Surrogate-model predictions

SiO2, vacancy-assisted I on O sites (with V_O) in charge state +1, α-quartz
functional: estimated r2SCAN
energy barrier for diffusion (excluding formation): 4.75 eV

Ga2O3 [C2/m], Ag_Ga–V_Ga pair, q = -4, β-phase
functional: ML-predicted r2SCAN
migration barrier: 1.89 eV

ZnS [F-43m], Pt(i) with charge +1, zinc-blende
functional: ML-r2SCAN
migration barrier: 0.41 eV

GaN [P63mc], Zr on interstitial sites in the +2 charge state, wurtzite
functional: ML-r2SCAN
energy barrier for diffusion (excluding formation): 1.8 eV

ZrN, Ru_Zr-V_Zr pair, rock-salt
functional: ML-estimated r2SCAN
rate-limiting migration barrier: 3.72 eV

SiC [P63mc], As(i) in the -1 charge state, 4H
functional: surrogate r2SCAN
migration barrier: 1.69 eV

polar orthorhombic HfO2, Se in interstitial configuration, q = 0
functional: ML-predicted r2SCAN
kinetic barrier to long-range diffusion: 1.03 eV

Hf0.5Zr0.5O2 in hafnia's polar orthorhombic form, with Hf and Zr in alternate (001) planes, interstitially diffusing Al with charge +1
functional: surrogate r2SCAN
diffusion barrier: 2.02 eV

garnet Y3Al5O12, interstitially diffusing Sn with charge +4
functional: estimated r2SCAN
migration barrier: 1.65 eV

bulk 2H-MoS2, Ta on interstitial sites [+1]
functional: estimated r2SCAN
long-range migration barrier: 1.45 eV

silicon, interstitial Zr atoms with charge +4
functional: estimated r2SCAN
migration enthalpy: 1.71 eV

Al2O3 [C2/m], N in interstitial configuration [+3], θ-phase
functional: ML-estimated HSE06
migration enthalpy: 1.26 eV